Estimates, from a fitted model

Each compound, then its ML-estimated band gap energy [eV]
ordered Zn$_{0.5}$Cd$_{1.5}$SeCl$_2$ = 2.85
CoGaBaO$_4$ = 2.16
V6O10.85S0.15 = 0.45
AlInZnSe$_4$ = 2.53
Eu$_{0.99}$Gd$_{0.01}$VO$_4$ (I4$_1$/amd, tetragonal) = 3.28
CsDyCd$_{0.04}$Zn$_{0.96}$S$_3$ = 3.22
HgSF$_7$ = 4.92
Cu1.62Ag0.38ZnGeSe4 = 1.33
Si$_3$MoO$_5$F$_2$ = 3.09
Mn$_3$NTi$_2$O$_6$ = 2.02
Ba2TbInSe5 = 2.26
Li$_2$BaSiSe$_4$ = 3.21
Dy$_{0.98}$Gd$_{0.02}$GaO$_3$ = 5.25
Li$_2$Ge$_6$O$_{13}$ (C2/m, monoclinic) = 5.27
C$_4$H$_4$I$_{0.97}$Br$_{0.03}$ = 2.64
Ag$_3$S$_2$Se$_2$V = 1.21
K2Ga2Sn7S18 = 2.36
Be$_{0.9}$Mg$_{0.1}$S = 4.37
HgScCuS3 (mercury scandium copper sulfide) = 1.64
CdAl$_3$RbO$_6$ = 4.75
Pb$_{0.95}$Cr$_{0.05}$SF = 1.81
CoCd$_3$Ge$_4$N$_8$ = 2.14
HgGaInSe$_4$ = 1.72
BSbS3 = 2.32
AgCeBaTe$_3$ = 1.43
Ba$_6$BSb$_2$N$_3$ = 1.14
Sn$_{0.94}$In$_{0.06}$Bi$_2$Te$_4$ (R$\bar{3}$m, rhombohedral) = 0.23
SnAlSbO = 0.74
Cs2VAgSe4 = 1.41
BAgS$_2$ = 3.36
FeCeSe$_3$ = 0.51
As4Pb6.75Zn2.25S15 (R3m) = 1.74